Surrogate-model predictions

Crystal  Theory  Remark  Interfacial work of separation [J m⁻²]
R32 Ni₃S₂(01-12)/Pm-3m SmRh(110)  ML-predicted r2SCAN+rVV10  -  2.75
Fd-3m MgCu₂(111)/Imm2 Cu₂GeTe₃(010)  ML-predicted r2SCAN+rVV10  -  1.35
interface between Ag(001) and SiO₂(001) (α-cristobalite type)  ML-predicted r2SCAN+rVV10  this method failed a lab check: a work of adhesion's change between two substrates  1.14
Immm LiC(101)/Pm-3m Mg₃NF₃(100)  ML-predicted r2SCAN+rVV10  -  0.64